# A fitted model's guesses for real and hypothetical materials

formula; symmetry; functional; average interband ε₂ between 800 and 2500 nm
Cu5AlO4; #2; ML-r²SCAN; 6
Al2Ag6SnGe3; #225; ML-r²SCAN; 59
Ta5Ga2Si; #140; ML-r²SCAN; 34
Zr5NP3; #193; ML-r²SCAN; 43
TiTaPt2; #123; ML-r²SCAN; 29
Ni2LiAuN; #123; ML-r²SCAN; 22
GeV5Ga2; #115; ML-r²SCAN; 39
Nb3B2Te2Mo3; #36; ML-r²SCAN; 39